{"compound": "KRbTeHF7", "space_group": "Pc", "method": "ML-r²SCAN+U+rVV10", "formation enthalpy [eV atom⁻¹]": -2.51}
{"compound": "Y2Pt4GeP3", "space_group": "P-4m2", "method": "ML-r2SCAN", "formation enthalpy [eV atom⁻¹]": -1.00}
{"compound": "C3Bi2Se2", "space_group": "P-3m1", "system": "(12-32) surface", "method": "ML-r2SCAN", "specific surface energy [J/m²]": 0.33}
{"compound": "amorphous Si79Y13Ge8 oxide", "method": "ML-r²SCAN+rVV10", "remark": "a learned potential made the glass", "material density [g cm⁻³]": 2.73}
{"compound": "Ge4TeSe3", "space_group": "R-3m", "method": "ML-r²SCAN+rVV10, averaged at 300 K", "average hole effective mass [mₑ]": 0.199}
{"compound": "YHfAu6", "space_group": "Pmm2", "system": "neutral gold vacancy defect (v_Au), under gold-rich conditions", "method": "ML-r2SCAN", "defect formation energy [eV]": 0.94}
{"compound": "Sc2Hf3N4", "space_group": "Immm", "method": "ML-r2SCAN", "ρ(300 K) [μΩ·cm]": 27.2}
{"compound": "CaY2SnO6", "space_group": "R3", "system": "Ca vacancy, in the growth that favours it most", "method": "ML-r²SCAN with HSE06 band edges", "remark": "further charges may be stable", "midgap formation energy [eV]": 1.65}